Within ML-r²SCAN, LaCo2GeSi in #107 is found to have a bulk modulus of 106 GPa.

Within ML-r²SCAN with HSE06's shift, melt-quenched amorphous Se38Si34Sn24As4 (remark: a learned potential made the glass; this method failed a lab check) is found to have a predicted Tauc gap of 0.97 eV.

Within ML-r²SCAN+U, Sr7(HPO4)4(PO4)2 in #2 is found to have a mean electron mass of 0.51 m_e.

Within ML-DD-RSH-CAM, I_O in Sb2O3 in #166 (remark: further charges may be stable) is found to have a transition level above valence band (+1/0) of 2.89 eV.

amorphous Si74Sr26 oxynitride with 6% N was studied in ML-r²SCAN+rVV10 (remark: a learned potential made the glass), where its density equals 3.00 g/cm³.

AgPdCl2F4 in #193 was studied in ML-HSE06, where its predicted band gap equals 0.00 eV.

the Al0.625Ga0.375As0.375P0.625/Al0.75Ga0.25As0.9375Sb0.0625 interface on GaAs(110) was studied in ML-HSE06+SOC (remark: this method failed a lab check), where its electron barrier from the first layer into the second equals 0.07 eV.

Na4BiSc3S8 in #173 was studied in ML-r²SCAN+rVV10, where its mean electron mass equals 1.40 m_e.

Within ML-HSE06, CrMnAl in #107 is found to have a predicted band gap of 0.00 eV.

TiCu in contact with Ge (110) was studied in ML-r²SCAN, where its interface energy equals -0.26 J/m².

Within ML-r²SCAN, the (11-22) face of Ti5CSb3 in #193 is found to have a surface energy of 1.16 J/m2.

Ba5Sr3Pd5Au9 in I-4m2 was studied in ML-r²SCAN, where its bulk modulus equals 53 GPa.

PaAlO4 in #141 was studied in ML-HSE06, where its energy of formation equals -3.48 eV/atom.

Sc3RuC4 in contact with Si (111), with segregated Se was studied in ML-r²SCAN, where its interface energy equals -0.05 J/m².

Within an ML model of a learned potential, melt-quenched amorphous S57Ge26Sb17 is found to have a density of 3.52 g/cm³.

Within an ML model of a dielectric-dependent hybrid+SOC, NaNbO3/PbZr0.25Ge0.75O3 on SrZr0.75Hf0.25O3(001) (remark: this method failed a lab check) is found to have a hole barrier from the first layer into the second of -0.42 eV.

Within ML-r²SCAN, Li2CdSnTeSe3 in Cm is found to have a mean lattice thermal conductivity with one isotope of each element at 300 K by the Boltzmann equation in r2SCAN of 3.7 W/(m K).

The (001) face of Ba2RaSr2CaSb4 in #1 (from the bulk band edges) was studied in ML-HSE06, where its ionization energy equals 2.85 eV.

Within ML-r²SCAN+rVV10 with HSE06 band edges, tetragonal CuInS2 (101) with a columbite-type CaNb2O6 (100) overlayer is found to have a valence offset (film less substrate) of -1.74 eV.

NaLiInBi in #129 was studied in ML-r²SCAN, where its energy of formation equals -0.39 eV/atom.

Within ML-r²SCAN, Ti4Hf3Bi in #123 is found to have a plasma frequency of 2.53 eV.

Within ML-r²SCAN+rVV10, SbBr4 in #12 (remark: without LO-TO splitting) is found to have a top optical phonon of 231 cm-1.

The (02-21) face of BaLaNbO5 in #143 was studied in an ML model of the study of adsorption in HSE06+D4 (starting from r²SCAN's structures), where its adsorption energy of CO by HSE06+D4 equals -0.63 eV.

Within ML-HSE06+SOC, the MgS1−xSex (x = 0.125)/InxGa1−xP (x = 0.0625) interface on GaAs(110) (remark: this method failed a lab check) is found to have an electron barrier from the first layer into the second of -0.39 eV.